Surrogate-model predictions

| Compound | Functional | Remark | Work of separation [J/m²] |
|---|---|---|---|
| film of BiVO₄ (010) (C2/c) on LiTa₃O₈ (110) (C2/c) | ML-estimated r2SCAN+rVV10 | - | 0.55 |
| film of AuBr (001) (P4₂/ncm) on V₂O₅ (001) (P2₁/m) | ML-estimated r2SCAN+rVV10 | - | 0.19 |
| film of SiS₂ (100) (Ibam) on SnS₂ (0001) (P3̄m1) | ML-estimated r2SCAN+rVV10 | - | 0.14 |
| film of MoO₂ (100) (P4₂/mnm) on BaTiO₃ (100) (Amm2) | ML-estimated r2SCAN+rVV10 | this method failed a lab check: work of separation | 1.03 |
| film of CaIn₂P₂ (0001) (P6₃/mmc) on Al₂O₃ (0001) (R3̄c) | ML-estimated r2SCAN+rVV10 | - | 0.91 |
| film of NaCl (110) (Fm3̄m) on Ca₃WO₆ (101̄) (P2₁/c) | ML-estimated r2SCAN+rVV10 | - | 1.09 |
| film of ZrRu (100) (Pm3̄m) on K₃OI (100) (Pm3̄m) | ML-estimated r2SCAN+rVV10 | this method failed a lab check: work of separation | 1.93 |
| film of Os (101̄0) (P6₃/mmc) on Co₂AlSi₂ (0001) (P3̄m1) | ML-estimated r2SCAN+rVV10 | - | 4.36 |
| R32 Ni3S2(10-11) on I4/mmm In(001) | ML-estimated r2SCAN+rVV10 | - | 1.26 |
| film of Ni₂Si (001) (Pnma) on MgIn₂S₄ (100) (Fd3̄m) | ML-estimated r2SCAN+rVV10 | this method failed a lab check: work of separation | 1.44 |
| film of InGaN₂ (100) (Pmc2₁) [wurtzite (11-20)] on Cu₂O (111) (Pn3̄m) | ML-estimated r2SCAN+rVV10 | - | 1.62 |
| film of GeSe (100) (Pnma) on RbYS₂ (101̄4) (R3̄m) | ML-estimated r2SCAN+rVV10 | - | 0.36 |
| film of CuInSe₂ (110) (I4̄2d) on BiInO₃ (100) (Pna2₁) | ML-estimated r2SCAN+rVV10 | - | 0.95 |
| Ga(010) on Ti2N(101) (anti-rutile structure) | ML-estimated r2SCAN+rVV10 | this method has passed no lab check, and failed one on pairs that react | 2.64 |
| film of HfO₂ (110) (Fm3̄m) on ScAlN₂ (110) (Pmc2₁) [wurtzite (10-10)] | ML-estimated r2SCAN+rVV10 | - | 2.43 |
| film of V₃Sb (110) (Pm3̄n) on Pd₄S (001) (P4̄2₁c) | ML-estimated r2SCAN+rVV10 | - | 5.44 |
| film of TaN (100) (Fm3̄m) on PdCoO₂ (011̄5) (R3̄m) | ML-estimated r2SCAN+rVV10 | - | 3 |
| Pm-3m YPt3(110) on Fm-3m LiI(100) | ML-estimated r2SCAN+rVV10 | this method failed a lab check: work of separation | 1.14 |
| R-3m BaTiF6(11-20) on Fm-3m SrS(100) | ML-estimated r2SCAN+rVV10 | - | 0.4 |
| Pm-3m SrTiO3(110) on P-43m Cu3TaSe4(110) | ML-estimated r2SCAN+rVV10 | - | 0.81 |
| film of Nb₅N₆ (0001) (P6₃/mcm) on LaN (100) (Fm3̄m) | ML-estimated r2SCAN+rVV10 | this method failed a lab check: work of separation | 1.94 |
| film of Ba₂Bi₂O₅ (100) (P2₁/c) on Cu₂ZnSiS₄ (010) (Pmn2₁) | ML-estimated r2SCAN+rVV10 | - | 0.68 |
| I41/amd Mo2N(001) on Pm-3m Ti3AlC(100) | ML-estimated r2SCAN+rVV10 | - | 5.09 |
| film of YPo (100) (Fm3̄m) on W (100) (Im3̄m) | ML-estimated r2SCAN+rVV10 | - | 2.55 |